ML-HSE06 predicts that K3RbTiSn3P4O20 (Pna2_1, No. 33) has a predicted bandgap energy of 4.97 eV.